| Compound | Symmetry | Case | Functional | Remark | Result |
|---|---|---|---|---|---|
| glassy Si–Te–Se (9 at.% Si, 37 at.% Te and 54 at.% Se) | - | - | ML-HSE06 hybrid DFT | a learned potential made the glass | estimated electronic band gap ignoring tail states 1.7 eV |
| Ni in Ir at 900 K | - | - | ML-r2SCAN meta-GGA | - | grain-boundary segregation free energy ΔG$_{seg}$ -0.2 eV |
| amorphous SiO$_{2}$/HfO$_{2}$ with a mixed-oxide dipole layer (50% Al, 50% Bi) | - | - | ML-r2SCAN meta-GGA | a learned potential made the glass; this method failed a lab check; the HfO2 is largely crystalline | ΔVt -0.35 V |
| Y$_{3}$InAs$_{4}$O$_{16}$ | P6$_{3}$mc | As$_{i}$ defect | ML-DD-RSH-CAM | further charges may be stable | ε(-1/0) − E$_{v}$ 6.2 eV |
| crystalline Ti$_{3}$MoC$_{4}$/amorphous Al$_{2}$O$_{3}$ gate stack | - | - | ML-r2SCAN meta-GGA | a learned potential made the glass; this method failed a lab check | effective work function 4.2 eV |
| scheelite-type BaWO$_{4}$(101) covered by Al(001) | - | - | ML-r²SCAN+rVV10 with HSE06 band edges | - | Schottky barrier to the conduction band 1.9 eV |
| glassy Ge–Te–S (40 at.% Ge, 33 at.% Te and 27 at.% S) | - | - | ML-r²SCAN with HSE06's shift | a learned potential made the glass; this method failed a lab check | estimated optical gap E$_{opt}$ from Tauc extrapolation 0.7 eV |
| RbLaSn9O9 | I4mm | - | ML-r²SCAN+U | - | direction-averaged coefficient of linear thermal expansion (CLTE) at 300 K 13 ppm/K |
| NaAl$_{4}$GaTe$_{4}$Se$_{4}$ | P6$_{5}$ | - | ML-r2SCAN meta-GGA | - | bulk elastic modulus 26 GPa |
| LiRaRhF$_{6}$ | P312 | (0001) face | ML-r2SCAN meta-GGA | - | surface energy γ 0.5 J/m² |
| glassy In–Ga–S (13 at.% In, 8 at.% Ga and 79 at.% S) | - | - | ML-r²SCAN+rVV10 | a learned potential made the glass | ΔE$_{f}$ -0.3 eV/atom |
| β-NaFeO2-type LiGaO$_{2}$(100) covered by W(110) | - | - | ML-r²SCAN+rVV10 with HSE06 band edges | - | Schottky barrier to the conduction band 1.2 eV |
| RbAs$_{2}$F$_{7}$ | P1 | - | ML-r²SCAN+U | - | formation energy per atom -2.5 eV/atom |
| Ba3SrO4 | Cmmm | - | ML-r²SCAN and r²SCAN+rVV10 | - | static dielectric constant ε$_{0}$ 48 |
| Y$_{9}$Be$_{3}$Bi$_{8}$Te$_{4}$ | F$\bar{4}$3m | - | ML-r²SCAN+rVV10 | - | formation energy per atom -1.0 eV/atom |
| LaYCu$_{2}$O$_{2}$Te$_{2}$ | P4mm | - | ML-r2SCAN meta-GGA | - | static dielectric constant ε$_{0}$ 21 |
| MgPu$_{2}$Te$_{3}$ | R$\bar{3}$m | - | ML-r2SCAN meta-GGA | - | formation energy per atom -1.3 eV/atom |
| Sc$_{2}$TiNbC$_{2}$ | P1 | (010) face | ML-r2SCAN meta-GGA | - | surface energy γ 1.7 J/m² |
| BaZn2Hg2Te5 | Pnma | - | ML-HSE06 hybrid DFT | - | estimated energy gap 1.3 eV |
| Mg$_{2}$FeBeTe$_{4}$ | P$\bar{3}$1m | carriers: holes | ML-HSE06 with spin-orbit coupling where it matters, averaged at 300 K, over all directions | - | average hole effective mass (HSE06) 0.7 m_0 |
| In$_{6}$Ga$_{6}$SbAs$_{11}$ | P1 | H$_{i}$ defect | an ML model of the study of a defect (r²SCAN+rVV10, against HSE06's band edges) | further charges may be stable | mid-gap defect formation energy in the most favourable chemical-potential limit 1.7 eV |
| GaAs(001) covered by Eu | - | - | ML-r2SCAN meta-GGA | - | γ$_{int}$ -3.2 J/m² |
| BaCuPSe3 | P21/m | - | ML-r²SCAN+rVV10 | - | estimated energy gap 0.3 eV |
| diamond(001) covered by ZrNi | - | - | ML-r2SCAN meta-GGA | - | γ$_{int}$ 3.1 J/m² |
| Ba$_{2}$Pb$_{4}$Se$_{3}$S$_{5}$ | Pm | - | ML-r²SCAN+rVV10 | - | formation energy per atom -1.0 eV/atom |
| crystalline HfC/amorphous HfO$_{2}$ gate stack, interfacial oxygen 2 nm⁻² | - | - | ML-r2SCAN meta-GGA | a learned potential made the glass; this method failed a lab check | effective work function 5.4 eV |
| BiSbO$_{2}$Se | I4mm | In$_{O}$ defect, in the growth that favours it most | ML-r²SCAN+rVV10 with HSE06 band edges | further charges may be stable | defect formation energy with E$_{F}$ halfway between the VBM and CBM 3.6 eV |
| GdCrAsO$_{6}$ | C2 | - | ML-r²SCAN+U and HSE06 | - | static dielectric constant ε$_{0}$ 17 |
| Ca$_{3}$Al$_{2}$Cr$_{12}$Se$_{24}$ | I$\bar{4}$m2 | - | ML-HSE06 hybrid DFT | - | estimated energy gap 1.1 eV |
| Sr$_{2}$Mo$_{3}$O$_{8}$ | P$\bar{1}$ | - | ML-r²SCAN+U | - | estimated energy gap 1.5 eV |
| Sc$_{2}$O$_{3}$ | Ia$\bar{3}$ | Zr$_{Sc}$ defect | ML-r²SCAN with HSE06 band edges | further charges may be stable | ε(0/+1) − E$_{v}$ 5.0 eV |
| Zr2AsN | P6/mmm | - | ML-DFT (PBEsol) | - | estimated energy gap 0.0 eV |